These calculated values have been blurred a little, so none is exact

When a N substitutional (N_{Ge}) in diamond-cubic Ge is calculated with approximate HSE, the transition level above valence band (0/-1) is 0.26 eV.